formula; symmetry; theory; reflectance at 450 nm [%]
Re2GeSi; Pm-3m; ML-r2SCAN; 47